Surrogate-model predictions

Formula & Functional & Remark & Work of separation W_sep [J/m²] \\
\hline
TiC(100) (Fm-3m) grown on RbLaSe2(10-14) (R-3m) & ML-predicted r2SCAN+rVV10 & this method failed a lab check: work of separation & 0.59 \\
NaN3(01-12) (R-3m) grown on TmOI(001) (P4/nmm) & ML-predicted r2SCAN+rVV10 & - & 0.21 \\
C(0001) (P6_3/mmc) grown on SrMg2Bi2(0001) (P-3m1) & ML-predicted r2SCAN+rVV10 & this method failed a lab check: work of separation & 0.26 \\
NbIr(101) (P4/mmm) grown on CaS(100) (Fm-3m) & ML-predicted r2SCAN+rVV10 & this method failed a lab check: work of separation & 1.03 \\
Pd(100) (Fm-3m) grown on YScO3(100) (Pnma) & ML-predicted r2SCAN+rVV10 & this method failed a lab check: work of separation & 1.7 \\
CoAl(110) (Pm-3m) grown on Mg(0001) (P6_3/mmc) & ML-predicted r2SCAN+rVV10 & - & 2.32 \\
P21/c Ba2Bi2O5(100) on P6/mmm Li3N(11-20) & ML-predicted r2SCAN+rVV10 & - & 1.14 \\
Hf(10-10) (P6_3/mmc) grown on MoGe2(001) (Pnma) & ML-predicted r2SCAN+rVV10 & - & 3.99 \\
Au(100) (Fm-3m) grown on AuSn(10-11) (P6_3/mmc) & ML-predicted r2SCAN+rVV10 & - & 1.95 \\
InTe(111) (Fm-3m) grown on CaF2(111) (Fm-3m) & ML-predicted r2SCAN+rVV10 & this method failed a lab check: work of separation & 0.25 \\
ThSe2(001) (Pnma) grown on Sm2O2S(0001) (P-3m1) & ML-predicted r2SCAN+rVV10 & - & 0.98 \\
Ta(100) (Im-3m) grown on Ti2O3(01-12) (R-3c) & ML-predicted r2SCAN+rVV10 & - & 2.77 \\
NbGe2(0001) (P6_222) grown on ZrSi2(010) (Cmcm) & ML-predicted r2SCAN+rVV10 & - & 3.2 \\
ScNi2(100) (Fd-3m) grown on Rb2O(100) (Fm-3m) & ML-predicted r2SCAN+rVV10 & this method failed a lab check: work of separation & 2.06 \\
Si3Ge(112) (P-4m2) [diamond structure (110)] grown on KLaTe2(11-20) (R-3m) & ML-predicted r2SCAN+rVV10 & - & 0.87 \\
Pm-3m Sc3InN(110) on I4/mcm CuAl2(110) & ML-predicted r2SCAN+rVV10 & - & 2.57 \\
interface between AgMg(110) and LaOBr(001) & ML-predicted r2SCAN+rVV10 & this method failed a lab check: a work of adhesion's change between two substrates & 0.24 \\
Fm-3m LaBi(100) on P42/nmc ZrO2(101) & ML-predicted r2SCAN+rVV10 & this method failed a lab check: work of separation & 0.86 \\
Hf2Ge(101) (I4/mcm) grown on ZrO2(100) (P4_2/nmc) & ML-predicted r2SCAN+rVV10 & this method failed a lab check: work of separation & 1.8 \\
Co2MnGa(100) (Fm-3m) grown on CrB4(100) (Pnnm) & ML-predicted r2SCAN+rVV10 & - & 5.64 \\
TiTc(111) (Pm-3m) grown on Cu(110) (Fm-3m) & ML-predicted r2SCAN+rVV10 & - & 3.9 \\
Hf3AlN(010) (Cmcm) grown on NaI(100) (Fm-3m) & ML-predicted r2SCAN+rVV10 & this method failed a lab check: work of separation & 0.91 \\
NbC(100) (Fm-3m) grown on Zr2Ni(110) (I4/mcm) & ML-predicted r2SCAN+rVV10 & - & 3.1 \\
PtSi(100) (Pnma) grown on GdGaO3(110) (Pnma) & ML-predicted r2SCAN+rVV10 & this method failed a lab check: work of separation & 1.55 \\